ML estimates (not calculations).

Within ML-r2SCAN with HSE06's shift, S14Se70Si16 glass (remark: a learned potential made the glass; this method failed a lab check) is found to have a predicted E_g (Tauc) of 1.71 eV.
Si3 Y4 Zn1 (Pmm2) was studied in ML-r2SCAN, where its bulk elastic modulus equals 84 GPa.
Within ML-r2SCAN, quasi-harmonic to first order, Ca5 Ga3 N1 Zr2 (P6_3/mmc) is found to have a direction-averaged linear expansion coefficient α_L(300 K) computed with the r2SCAN functional of 13.3 10⁻⁶/K.
Within ML-r2SCAN, a Ta2B/GaP(110) Schottky contact is found to have a specific interface energy γ_i of 1.13 J m-2.
Within ML-r2SCAN, Sc2 Si1 Zn6 (C2/m) is found to have an enthalpy of formation of -0.33 eV atom⁻¹.
a TiSi2/SiGe(001) Schottky contact was studied in ML-r2SCAN, where its specific interface energy γ_i equals 1.52 J m-2.
As16Se39Te45 glass was studied in ML-r2SCAN+D3 (remark: a learned potential made the glass), where its formation energy per atom equals 0.07 eV atom⁻¹.
Ga1 Ti2 W1 (P4/mmm) was studied in ML-r2SCAN, where its intrinsic resistivity at 300 K equals 23.5 μΩ·cm.